Machine-learning estimates, not calculations

At the ML-estimated r2SCAN level, interstitially diffusing Ta with charge +2 in tetragonal ZrO2 shows a diffusion barrier of 2 eV. At the ML-predicted r2SCAN level, vacancy-assisted K on Al sites (with V_Al), q = -5 in wurtzite AlN shows a hopping barrier for long-range diffusion of 2.77 eV. According to ML-predicted r2SCAN, Al interstitial in charge state +1 in zinc-blende ZnTe has a migration energy of 1.01 eV. At the estimated HSE06 level, interstitially diffusing Cu, q = 0 in ZrSiO4 (zircon-type) shows an energy barrier for diffusion (excluding formation) of 0.18 eV. At the ML-HSE06 level, diffusing Pd interstitials in the 0 charge state in LiTaO3 (rhombohedral) shows a hopping barrier for long-range diffusion of 0.79 eV. According to ML-r2SCAN, Mg migration by the vacancy mechanism in NiSi (Pnma) (orthorhombic, on Si's site, paired with a vacancy of Si) has a migration enthalpy of 1.91 eV. At the ML-predicted HSE06 level, mobile interstitial N in the -1 charge state in HfSiO4 (zircon-type) shows a rate-limiting migration barrier of 1.42 eV. According to ML-r2SCAN, Nb substituting Au and migrating via a Au vacancy in fcc Au has a migration barrier of 0.92 eV.